In3WO6 [Pm] was studied in ML-r²SCAN, where its DOS at EF equals 0.0595 per eV per atom.